Crystal  Symmetry  Theory  Wavelength of the reflectance dip [nm]
tetragonal ordered SnAs0.2P0.8  I4/mmm  ML-r2SCAN+rVV10  557